# Surrogate-model predictions (not first-principles results)

Crystal & Space group & Case & Functional & Remark & Result \\
\hline
InGeAsO6 & P-31c, #163 & - & ML-r²SCAN+rVV10 & - & effective mass of electrons 0.26 m_0 \\
SnS2 (0001) with a Ba2OTe (001) overlayer & - & - & ML-r²SCAN+rVV10 & this method failed a lab check & work of separation 0.3 J m-2 \\
Al (111)/single-layer SnS2 junction & - & - & ML-r²SCAN+rVV10 with HSE06 band edges & this method failed a lab check & Φ_Bn 0.9 eV \\
Tl2GeO3 & Cmc21 & - & ML-r2SCAN & - & predicted electronic band gap 2.4 eV \\
In0.375Ga0.625As0.3125P0.6875/GaAs1−xPx (x = 0.375) interface, (110) orientation, at the in-plane lattice constant of GaP & - & - & ML-HSE06+SOC & this method failed a lab check & conduction-band edge of GaAs0.625P0.375 above that of In0.375Ga0.625As0.3125P0.6875 0.2 eV \\
LaAuRuO4 & P2/c, #13 & - & ML-r2SCAN & - & intraband plasma frequency 1.0 eV \\
amorphous La–In–O (31.2 at.% La, 8.8 at.% In and 60 at.% O) & - & - & ML-r²SCAN+rVV10 & a learned potential made the glass & material density 6.3 g/cm³ \\
Ce6UO15 & P3m1, #156 & missing uranium atom & ML-r²SCAN with HSE06 band edges & further charges may be stable & (0/-1) CTL above the VBM 1.5 eV \\
Cr(110) on HfSiO4(101) (zircon structure) & - & - & ML-r²SCAN+rVV10 with HSE06 band edges & - & Φ_Bn 3.0 eV \\
ZnInPTe & R3m, #160 & at 300 K & ML-r2SCAN & - & κ_L (isotopically pure) 17 W m⁻¹ K⁻¹ \\
LiBrF6 & C2/m, #12 & - & ML-r²SCAN+rVV10 & - & K_0 26 GPa \\
MnSb (10-10) with a ScPO4 (100) overlayer & - & - & ML-r²SCAN+rVV10 & this method failed a lab check & work of separation 0.5 J m-2 \\
Cd0.75Mg0.25Se/GaSb on InP(001) & - & - & ML-HSE06+SOC & this method failed a lab check & conduction-band edge of GaSb above that of Cd0.75Mg0.25Se 0.7 eV \\
Al3VFeNi6Au8(110) & P-42m, #111 & - & ML-r2SCAN & - & surface energy σ 1.4 J m-2 \\
Ra2AcNbO6 & P-1, #2 & - & ML-r2SCAN & - & hole eff. mass 3.0 m_0 \\
manganese orthostannate & Cc, #9 & - & ML-HSE06 & - & high-frequency dielectric constant 4.1 \\